crystal & space group & case & functional & energy of formation [eV] \\
\hline
Mg2PaPuO8 & Cmmm & neutral O vacancy, O-rich & ML-DFT-r2SCAN & 2.0 \\
KCuAl2O4 & Pna21 & neutral O vacancy, O-rich & ML-DFT-HSE06 & 5.3 \\
GaLaGe & P3m1, trigonal & neutral Ga vacancy (VGa), Ga-rich regime & ML-DFT-r2SCAN & 0.9 \\
InSc$_2$Zr$_2$MgBO & Cmcm, orthorhombic & neutral O vacancy (VO), O-rich regime & ML-DFT-r2SCAN & 6.8 \\
Ga$_2$O$_4$ & C2/m, monoclinic & neutral Ga vacancy (VGa), Ga-rich regime & ML-DFT-r2SCAN & 8.6 \\
NbDy$_2$O$_5$ & C2/c, monoclinic & neutral O vacancy (VO), O-rich regime & ML-r2SCAN+U & 6.1 \\
InRh$_6$Mn$_5$ & Immm, orthorhombic & neutral Mn vacancy (VMn), Mn-rich regime & ML-DFT-r2SCAN & 2.5 \\
SrMnHf2S6 & C2/m & neutral S vacancy, S-rich & ML-DFT-r2SCAN & 4.3 \\
Mg(OH)2 & P212121 & neutral Mg vacancy, Mg-rich & ML-DFT-r2SCAN & 9.2 \\
BMoN$_3$ & C2/c, monoclinic & neutral N vacancy (VN), N-rich regime & ML-DFT-r2SCAN & 1.3 \\
CoZrLiGe & F-43m, cubic & neutral Zr vacancy (VZr), Zr-rich regime & ML-DFT-r2SCAN & 3.3 \\
ordered Ge$_{0.75}$Si$_{0.25}$O$_2$ & Cmmm, orthorhombic & neutral O vacancy (VO), O-rich regime & ML-r2SCAN+rVV10 & 5.1 \\
MgTiN2 & Pmmn & neutral Ti vacancy, Ti-rich & ML-DFT-r2SCAN & 9.4 \\
TiCuSn4 & P4/mcc & neutral Cu vacancy, Cu-rich & ML-DFT-r2SCAN & 0.4 \\
HfSc$_2$N$_3$ & C2/m, monoclinic & neutral N vacancy (VN), N-rich regime & ML-DFT-r2SCAN & 4.6 \\
ordered Sn$_{0.25}$Ge$_{0.75}$Te & Pm, monoclinic & neutral Ge vacancy (VGe), Ge-rich regime & ML-r2SCAN+rVV10 & 0.1 \\
RuBaO$_2$ & P4/mmm, tetragonal & neutral O vacancy (VO), O-rich regime & ML-DFT-r2SCAN & 4.5 \\
Sn$_2$Au$_2$Sb & Cc, monoclinic & neutral Au vacancy (VAu), Au-rich regime & ML-r2SCAN+rVV10 & 0.7 \\
ordered Hg$_{0.75}$Zn$_{0.25}$Te & P-43m, cubic & neutral Te vacancy (VTe), Te-rich regime & ML-r2SCAN+rVV10 & 1.6 \\
Gd3Mg6Si2Ni2Sb5N2 & P-1 & neutral Sb vacancy, Sb-rich & ML-DFT-r2SCAN & 2.5 \\
Sn$_2$MgLa$_2$ & P4/mbm, tetragonal & neutral Sn vacancy (VSn), Sn-rich regime & ML-DFT-r2SCAN & 2.4 \\
Pt$_3$Ga$_4$In$_3$Zr$_3$Cs$_{10}$ & P4mm, tetragonal & neutral Zr vacancy (VZr), Zr-rich regime & ML-DFT-r2SCAN & 1.6 \\
HfCdCsPSe$_2$ & Cmcm, orthorhombic & neutral P vacancy (VP), P-rich regime & ML-r2SCAN+rVV10 & 2.2 \\
C11H9N5O & P21 & neutral O vacancy, O-rich & ML-DFT-r2SCAN & 2.9 \\
SnPdSr & Pnma, orthorhombic & neutral Sr vacancy (VSr), Sr-rich regime & ML-DFT-r2SCAN & 2.7 \\
Ag$_3$Ge$_2$ & Cmcm, orthorhombic & neutral Ge vacancy (VGe), Ge-rich regime & ML-DFT-r2SCAN & 0.3 \\
Sn3Ta7O20 & Cc & neutral O vacancy, O-rich & ML-DFT-r2SCAN & 5.1 \\
MnCoSrN$_2$ & P1, triclinic & neutral N vacancy (VN), N-rich regime & ML-DFT-r2SCAN & 1.7 \\
GaAl$_3$SrK$_2$Te$_8$ & P6$_3$/m, hexagonal & neutral Al vacancy (VAl), Al-rich regime & ML-r2SCAN+rVV10 & 3.1 \\
MnMg$_2$BN$_3$ & P6$_3$/mmc, hexagonal & neutral N vacancy (VN), N-rich regime & ML-DFT-r2SCAN & 3.1 \\
ordered GeSe$_{0.5}$S$_{0.5}$ & Pmc2$_1$, orthorhombic & neutral Se vacancy (VSe), Se-rich regime & ML-r2SCAN+rVV10 & 2.4 \\
Y4MgAs4Te & I4/mmm & neutral Mg vacancy, Mg-rich & ML-DFT-r2SCAN & 2.5 \\